Neural-network predictions for materials that may not exist (not first-principles results):

Ba4Mg2SbAs2Cl3 (space group R-3m) by ML-r²SCAN+rVV10 -> average elastic wave velocity vm 2.45 km/s